Estimates, from a fitted model

Properties of NbFeCoSi
ML-estimated Debye temperature: 407 K